Formula, Symmetry, System, Functional, Remark, Result
BaMn3, Pm-3m, (210) facet, ML-r2SCAN, -, vacuum work function 2.6 eV
Bi2Te2S, R-3m, Ag on Bi's site, ML-DD-RSH-CAM, further charges may be stable, ε(0/-1) − Ev 0.0 eV
Ca2MgSnTe3Se2, Cmc2_1, -, ML-r2SCAN+rVV10, -, formation energy -1.3 eV per atom
Sr24CrHf5O36, P-3, -, "ML-r2SCAN, without spin-orbit coupling, over all directions", -, electron effective mass m* 14 m₀
CNi4BiSb4, Cmcm, -, ML-r2SCAN, -, bulk elastic modulus 101 GPa
SrAgSeF, P-1, "(110) surface, from the bulk band edges", ML-r2SCAN, -, E_vac − E_VBM 4.7 eV
Fm-3m Li2O(111) on R3m MoS2(0001), -, -, ML-r2SCAN+rVV10 with HSE06 band edges, -, valence band lineup (Li2O measured from MoS2) 0.0 eV
AlSb/In0.4375Al0.5625As0.375Sb0.625 on InP(001), -, -, ML-HSE06 + SOC, this method failed a lab check, conduction band lineup (In0.4375Al0.5625As0.375Sb0.625 measured from AlSb) 0.0 eV